# Values estimated by a neural network (not calculations)

According to ML-DFT (r2SCAN), zircosulfate (Zr(SO4)2·4H2O) has a bulk modulus of 50 GPa. At the ML-r2SCAN+rVV10 level, C10Sr4O2S2 (P21/c) shows a shear modulus of 41 GPa. According to ML-HSE06 + SOC, an In0.5625Ga0.4375As/InP0.625Sb0.375 heterostructure (substrate: GaSb(001)) (remark: this method failed a lab check) has an electron barrier from the first layer into the second of 0.4 eV. At the ML-DFT (r2SCAN) level, MnCo6Ir2 (P-31m) shows a plasma frequency of 4.7 eV. At the ML-DFT (r2SCAN) level, Ti3Si2B2 (P-6m2) shows a shear modulus of 138 GPa. At the ML-DFT (r2SCAN) level, Ca2Sc3Pt2Sn (Cm) shows a plasma frequency of 2.3 eV. According to ML-r2SCAN+rVV10, Cs2ZrAl2Sb4 (P213) has a mean electron mass of 1.1 m_e. At the ML-r2SCAN+rVV10 level, TlCaTeI (P-4) shows a predicted band gap of 2.5 eV. According to ML-r2SCAN+rVV10, a bilayer of Nb3TeI7 (remark: this method failed a lab check) has a work of separation of 0.26 J/m². According to ML-DFT (r2SCAN), CdZn on amorphous Al2O3 (remark: a learned potential made the glass; this method failed a lab check) has an effective work function of 3.8 eV. According to ML-HSE06 + SOC, an In0.5625Ga0.4375As/In0.125Al0.6875Ga0.1875As0.625Sb0.375 heterostructure (substrate: GaSb(001)) (remark: this method failed a lab check) has a hole barrier from the first layer into the second of 0.0 eV. According to ML-DFT (r2SCAN), Br-doped Au at 400 K has a free energy of segregation to grain boundaries of -0.6 eV.